Task: estimate the ML-DFT-r2SCAN result for CaGa₃O₅ in R3̄m, No. 166.
Answer: estimated band gap 0.1 eV

Q: What does an ML model of a learned potential give for amorphous Sr63Ga37 oxynitride with 27% N?
A: The density is 4.4 g/cm³.

Task: estimate the ML-DFT-r2SCAN result for amorphous Si47P27Sn16Mg10 oxide (remark: a learned potential made the glass).
Answer: static dielectric constant 5.6

Task: estimate the ML-DD-RSH-CAM result for interstitial Fe in W2O3(PO4)2 in Pnma (remark: further charges may be stable).
Answer: transition level above valence band (+1/0) 4.9 eV

Task: estimate the ML-DFT-r2SCAN result for BaInMg₂O₁₆Sb in R3m, No. 160.
Answer: hole mass 7 m_e

Task: estimate the ML-DFT-r2SCAN result for Ag4Bi2O5 in Cm (at 300 K).
Answer: isotopically pure lattice thermal conductivity 1.0 W/(m K)

Task: estimate the ML-DFT-HSE06 result for SiTaYON glass (15.1 at.% Si, 11.6 at.% Ta, 8.4 at.% Y, 50.6 at.% O and 14.3 at.% N) (remark: a learned potential made the glass).
Answer: estimated gap with tail states 3.9 eV

Q: What does ML-r2SCAN, quasi-harmonic to first order give for NdTaO4 in P41212?
A: The mean linear thermal expansion at 300 K by r2SCAN is 7 10⁻⁶/K.

Q: What does ML-r2SCAN+rVV10 give for Al(111)/VN(001) (remark: this method failed a lab check)?
A: The work of separation is 1.4 J/m².

Q: What does ML-r2SCAN+rVV10 with HSE06 band edges give for WC(112̄0) on top of ZnO(112̄0) (remark: this method failed a lab check)?
A: The electron barrier is 0.0 eV.

Q: What does ML-r2SCAN+rVV10 give for Ge₂Pt₂S₃Se in P1, No. 1?
A: The mean linear thermal expansion at 300 K is 7 ppm/K.

Q: What does ML-r2SCAN+rVV10 give for Pm-3m VTc(110) on Fd-3m Si(111) (remark: this method failed a lab check)?
A: The work of separation is 3.9 J/m².

Q: What does ML-DFT-r2SCAN give for a dilute P solute in Ru in Fm-3m?
A: The heat of solution from its element is 0.1 eV.

Q: What does ML-r2SCAN+rVV10 give for MgNb2F12 in P-1?
A: The bulk modulus is 23 GPa.

Task: estimate the ML-PBE0 result for Li₆Mn₂N₂OSe in Pc, No. 7.
Answer: estimated band gap 2.9 eV

Q: What does ML-r2SCAN+rVV10 give for monolayer SnSe contacted by Os(101̄0)?
A: The unrelaxed work of separation is 3.3 J/m².